Neural-network predictions for real and hypothetical materials:

* amorphous Si$_{0.8}$Nb$_{0.2}$O$_{2.1}$/1L MoS$_{2}$ stack: ML-r²SCAN with hybrid band edges (remark: a learned potential made the glass; this method failed a lab check) electron injection barrier 1.74 eV
* LiTiCoSn in F-43m: ML-r2SCAN hole mass 1.48 mₑ